Values estimated by a neural network (not first-principles results)

At the ML-r²SCAN level, petalite (LiAlSi$_{4}$O$_{10}$) shows an index of refraction (n) of 1.514.